Surrogate-model predictions for possibly hypothetical materials (not simulated directly).

amorphous 53.5HfO$_2$-25.7ZrO$_2$-13.9TiO$_2$-7Y$_2$O$_3$ (mol%) by ML-DFT (r2SCAN) (remark: a learned potential made the glass) -> static relative permittivity 21